Machine-learning estimates, not calculations

According to ML-predicted r2SCAN meta-GGA, Fe(i) diffusion in rutile tin(IV) oxide (+3 charge state) has a migration barrier of 0.58 eV. At the ML-estimated HSE06 hybrid DFT level, the complex formed by a lanthanum-for-hafnium substitution and a calcium-for-zirconium substitution in hafnium zirconate (HfZrO4) (Pc, monoclinic) (ordered alloy) shows an association energy for Ca(Zr)⁰ + La(Hf)²⁺ -> (Ca(Zr)-La(Hf))²⁺ (positive = bound) of 0.69 eV. At the ML-estimated HSE06 hybrid DFT level, the complex formed by a molybdenum-for-cerium substitution and a molybdenum-for-cerium substitution in cubic ceric oxide shows an association energy for Mo(Ce)⁺ + Mo(Ce)⁺ -> (Mo(Ce)-Mo(Ce))²⁺ (positive = bound) of 0.4 eV. According to surrogate r2SCAN meta-GGA, Pt migration by the interstitial mechanism in BN (F-43m) (zinc-blende, charge 0) has a migration barrier of 1.55 eV. At the ML-predicted HSE06 hybrid DFT level, the complex formed by a carbon-for-silicon substitution and a bismuth-for-germanium substitution in zinc-blende SiGe (F-43m, cubic) (ordered alloy) (remark: shallow levels aren't counted) shows a (0/-) thermodynamic transition level above the valence band edge of 1.07 eV. According to surrogate HSE06 hybrid DFT, the complex formed by a strontium-for-germanium substitution and a beryllium-for-germanium substitution in quartz-type germanium(IV) oxide has an association energy for Be(Ge)⁰ + Sr(Ge)⁰ -> (Be(Ge)-Sr(Ge))⁰ (positive = bound) of 2.84 eV. At the ML-HSE06 hybrid DFT level, P migration by the interstitial mechanism in Cu2O (Pn-3m) (cuprite, charge +5) shows a migration barrier of 1.51 eV. According to ML-estimated r2SCAN meta-GGA, Ta(i) diffusion in monoclinic zirconium(IV) oxide (neutral) has a migration barrier of 2.52 eV. According to ML-HSE06 hybrid DFT, the complex formed by a strontium-for-zinc substitution and a carbon-for-oxygen substitution in zinc monoxide (ZnO) (remark: shallow levels aren't counted) has a (0/-) thermodynamic transition level above the valence band edge of 1.98 eV. According to estimated HSE06 hybrid DFT, As on Hf's site next to Fe on Hf's site in monoclinic HfO2 (P21/c) has an association energy for As(Hf)⁺ + Fe(Hf)⁰ -> (As(Hf)-Fe(Hf))⁺ (positive = bound) of 0.23 eV. According to estimated HSE06 hybrid DFT, the complex formed by the oxygen self-interstitial and the iron interstitial in α-aluminum(III) oxide (remark: shallow levels aren't counted) has a (3+/2+) thermodynamic transition level above the valence band edge of 1.37 eV. According to ML-HSE06 hybrid DFT, the complex formed by a sulfur-for-phosphorus substitution and a silver-for-indium substitution in indium monophosphide (InP) has an association energy for Ag(In)⁻ + S(P)⁺ -> (Ag(In)-S(P))⁰ (positive = bound) of 0.66 eV. According to estimated HSE06 hybrid DFT, the complex formed by a phosphorus-for-oxygen substitution and a bromine-for-oxygen substitution in A-lanthanum sesquioxide has an association energy for Br(O)⁻ + P(O)⁻ -> (Br(O)-P(O))²⁻ (positive = bound) of 0.42 eV. According to ML-predicted HSE06 hybrid DFT, the complex formed by a zinc-for-gallium substitution and an arsenic-for-oxygen substitution in monoclinic gallium sesquioxide has an association energy for As(O)⁺ + Zn(Ga)⁻ -> (As(O)-Zn(Ga))⁰ (positive = bound) of 0.72 eV. At the surrogate HSE06 hybrid DFT level, the complex formed by a titanium-for-gallium substitution and a gallium-on-antimony antisite in gallium(III) antimonide (GaSb) shows an association energy for Ga(Sb)⁻ + Ti(Ga)⁺ -> (Ga(Sb)-Ti(Ga))⁰ (positive = bound) of 0.56 eV. According to surrogate HSE06 hybrid DFT, the complex formed by the nitrogen interstitial and a chlorine-for-carbon substitution in 4H-carborundum (remark: shallow levels aren't counted) has a (2+/+) thermodynamic transition level above the valence band edge of 1.99 eV. At the estimated HSE06 hybrid DFT level, the complex formed by the lithium interstitial and the carbon interstitial in aluminium nitride (AlN) (remark: shallow levels aren't counted) shows a (0/-) thermodynamic transition level below the conduction band edge of 2.42 eV. At the surrogate HSE06 hybrid DFT level, the complex formed by the lithium interstitial and a tin-for-gallium substitution in gallium monoarsenide (GaAs) shows an association energy for Sn(Ga)⁺ + Li(i)⁺ -> (Sn(Ga)-Li(i))²⁺ (positive = bound) of -0.32 eV. At the ML-predicted HSE06 hybrid DFT level, the complex formed by a phosphorus-for-silicon substitution and an oxygen-on-silicon antisite in quartz (silicon(IV) oxide) (P3221, trigonal) shows an association energy for O(Si)²⁻ + P(Si)⁻ -> (O(Si)-P(Si))³⁻ (positive = bound) of 0.33 eV. According to ML-predicted HSE06 hybrid DFT, the complex formed by the fluorine interstitial and substitutional palladium in elemental silicon (Si) has an association energy for Pd(Si)⁻ + F(i)⁺ -> (Pd(Si)-F(i))⁰ (positive = bound) of 1.05 eV. According to ML-predicted HSE06 hybrid DFT, the complex formed by a calcium-for-boron substitution and an aluminum-for-boron substitution in cubic boron monoarsenide (F-43m, cubic) has an association energy for Fermi energy at the conduction band edge (positive = bound) of -0.07 eV. At the ML-predicted HSE06 hybrid DFT level, the complex formed by a magnesium-for-hafnium substitution and a potassium-for-silicon substitution in hafnium(IV) silicate (HfSiO4) (I41/amd, tetragonal) (remark: shallow levels aren't counted) shows a (0/-) thermodynamic transition level above the valence band edge of 1.28 eV. At the ML-predicted HSE06 hybrid DFT level, the complex formed by a tungsten-for-gallium substitution and an oxygen-for-phosphorus substitution in gallium monophosphide (GaP) shows an association energy for neutral defects (positive = bound) of 1.41 eV. At the estimated HSE06 hybrid DFT level, Na on Al's site next to Si on Al's site in zinc-blende AlAs (F-43m) (remark: shallow levels aren't counted) shows a (0/-) thermodynamic transition level above the valence band edge of 0.47 eV. According to ML-HSE06 hybrid DFT, I on O's site next to Li on Sr's site in tetragonal SrTiO3 (I4/mcm) (remark: shallow levels aren't counted) has a (4+/2+) thermodynamic transition level above the valence band edge of 0.49 eV. According to estimated HSE06 hybrid DFT, As on N's site next to Sr on Si's site in beta-Si3N4 (P63/m) has an association energy for As(N)⁰ + Sr(Si)²⁻ -> (As(N)-Sr(Si))²⁻ (positive = bound) of 0.17 eV. According to estimated HSE06 hybrid DFT, the complex formed by the iron interstitial and substitutional silicon in carbon (C) (Fd-3m, cubic) has an association energy for neutral defects (positive = bound) of 0.38 eV. According to ML-estimated HSE06 hybrid DFT, the complex formed by the fluorine interstitial and a sulfur-for-nitrogen substitution in gallium mononitride (GaN) has an association energy for S(N)⁺ + F(i)⁺ -> (S(N)-F(i))²⁺ (positive = bound) of -0.28 eV. At the ML-HSE06 hybrid DFT level, the complex formed by a lanthanum-for-beryllium substitution and a boron-for-beryllium substitution in wurtzite beryllium monoxide (remark: shallow levels aren't counted) shows a (2-/3-) thermodynamic transition level above the valence band edge of 8.31 eV. At the estimated HSE06 hybrid DFT level, the complex formed by a tungsten-for-indium substitution and a sulfur-for-arsenic substitution in CuAu-type InGaAs2 (ordered alloy) shows an association energy for neutral defects (positive = bound) of 0.09 eV. According to ML-predicted HSE06 hybrid DFT, Mo(i) diffusion in zinc-blende ZnS (+2 charge state) has a migration barrier of 1.14 eV. At the ML-r2SCAN meta-GGA level, P(i) diffusion in bixbyite diindium trioxide (+3 charge state) shows a migration barrier of 1.62 eV.